Estimated by a model fitted to DFT

Crystal  Case  Method  Remark  Charge-state transition level (-/0) referenced to the VBM [eV]
4H-silicon carbide  complex of vanadium on the silicon site and beryllium on the silicon site  ML-HSE06  shallow levels aren't counted  0.65